ML-r2SCAN+rVV10 predicts that a Ta (110) coating on TiSi (210) (FeB type) (remark: this method failed a lab check) has an interfacial cleavage energy of 4.02 J/m^2.

ML-r2SCAN+rVV10 gives a Zn (0001) coating on Ta2O5 (100) (B-type pentoxide type) (remark: this method failed a lab check) an interfacial cleavage energy of 0.50 J/m^2.

ML-r2SCAN+rVV10 gives a RuAl (110) coating on CaWO4 (112) (scheelite type) (remark: this method failed a lab check) an interfacial cleavage energy of 0.83 J/m^2.

ML-r2SCAN+rVV10 gives an Ag (001) coating on BaWO4 (001) (scheelite type) (remark: this method failed a lab check) an interfacial cleavage energy of 0.49 J/m^2.

ML-r2SCAN+rVV10 gives a Cu (111) coating on RhSi (110) (FeSi type) (remark: this method failed a lab check) an interfacial cleavage energy of 2.98 J/m^2.

ML-r2SCAN+rVV10 gives an Ag (001) coating on SrSnO3 (001) (orthorhombic perovskite type) (remark: this method failed a lab check) an interfacial cleavage energy of 1.08 J/m^2.

ML-r2SCAN+rVV10 predicts that a CuZn (110) coating on CaZrO3 (001) (orthorhombic perovskite type) (remark: this method failed a lab check) has an interfacial cleavage energy of 1.04 J/m^2.

ML-r2SCAN+rVV10 gives an Ag (111) coating on C-terminated Ti3AlC (001) (antiperovskite type) (remark: this method failed a lab check) an interfacial cleavage energy of 2.18 J/m^2.

ML-r2SCAN+rVV10 gives a La (001) coating on N-terminated Ta2N (11−21) (ε-Fe2N type) (remark: this method failed a lab check) an interfacial cleavage energy of 2.52 J/m^2.

ML-r2SCAN+rVV10 predicts that a Pd (111) coating on ReB2 (10−10) (rhenium diboride type) (remark: this method failed a lab check) has an interfacial cleavage energy of 4.72 J/m^2.

ML-r2SCAN+rVV10 predicts that NiAl(110) on ReB2(11−20) (rhenium diboride structure) (remark: this method failed a lab check) has an interfacial cleavage energy of 4.16 J/m^2.

ML-r2SCAN+rVV10 gives a Rh (001) coating on MgO (001) (rock salt type) (remark: this method failed a lab check) an interfacial cleavage energy of 1.10 J/m^2.

ML-r2SCAN+rVV10 gives a Cd (0001) coating on TiSi2 (010) (C49 structure) (remark: this method failed a lab check) an interfacial cleavage energy of 1.38 J/m^2.

ML-r2SCAN+rVV10 predicts that a Cu (111) coating on Al-terminated Ti2AlN (0001) (211 MAX type) (remark: this method failed a lab check) has an interfacial cleavage energy of 3.36 J/m^2.

ML-r2SCAN+rVV10 gives Ni(111) on BaWO4(101) (scheelite structure) (remark: this method failed a lab check) an interfacial cleavage energy of 0.63 J/m^2.

ML-r2SCAN+rVV10 predicts that an In (101) coating on K-terminated KMgF3 (001) (cubic perovskite type) (remark: this method failed a lab check) has an interfacial cleavage energy of 0.25 J/m^2.